Surrogate-model predictions

| formula | method | interface separation energy [J/m^2] |
|---|---|---|
| BaNiF$_{6}$(10$\bar{1}$0)/InTaO$_{4}$(010) interface | estimated r2SCAN+rVV10 | 0.63 |